Surrogate-model predictions

## 4H-SiC (space group P63mc), F on C's site next to In on C's site
ML-predicted HSE06 results
remark: shallow levels aren't counted
(3+/2+) CTL above the VBM: 0.23 eV

## o-HfO$_{2}$ (space group Pca2$_{1}$, orthorhombic), N atom occupying an O lattice site next to Fe in an interstitial position
surrogate HSE06 results
pair binding energy for $\mathrm{N_{O}}^{×}$ + $\mathrm{Fe_{i}}^{•••}$ → ($\mathrm{N_{O}}$-$\mathrm{Fe_{i}}$)$^{•••}$ (energy cost of separating the pair): 1.12 eV

## alpha-quartz SiO$_{2}$, C atom occupying an O lattice site next to the O self-interstitial
ML-predicted HSE06 results
pair binding energy for p-type limit, E$_{F}$ = E$_{v}$ (energy cost of separating the pair): 4.05 eV

## α-Al$_{2}$O$_{3}$ (space group R$\bar{3}$c, rhombohedral), B atom occupying an Al lattice site next to a C atom occupying an O lattice site
ML-estimated HSE06 results
pair binding energy for $\mathrm{B_{Al}}^{×}$ + $\mathrm{C_{O}}^{×}$ → ($\mathrm{B_{Al}}$-$\mathrm{C_{O}}$)$^{×}$ (energy cost of separating the pair): 1.29 eV